These calculated values have been blurred a little, so none is exact.

System: As on C's site next to Ge on C's site in C (Fd-3m); functional: approximate r2SCAN meta-GGA; energy of the lowest-lying structure found with net charge +1 and pair distance 2.52 Å, referenced to the closest pair: about -2.4 eV.
If you need the energy of the lowest-lying structure found with net charge -3 and pair distance 4.09 Å, referenced to the closest pair for C on O's site next to La on Hf's site in HfZrO4 (Pc, an ordered alloy), approximate r2SCAN meta-GGA gives about -0.94 eV.
Within the approximate r2SCAN meta-GGA approximation, the energy of the lowest-lying structure found with net charge 0 and pair distance 4.31 Å, referenced to the closest pair for Hf on In's site next to N on O's site in bixbyite In2O3 (Ia-3) takes the value about 0.03 eV.
The energy of the lowest-lying structure found with net charge +1 and pair distance 4.98 Å, referenced to the closest pair for F on O's site next to Ga on In's site in bixbyite In2O3 (Ia-3), according to approximate r2SCAN meta-GGA, is 0.20 eV.
With the approximate r2SCAN meta-GGA functional, the energy of the lowest-lying structure found with net charge 0 and pair distance 4.5 Å, referenced to the closest pair for In on Ga's site next to In on Ga's site in wurtzite GaN (P63mc) works out to -0.1 eV.
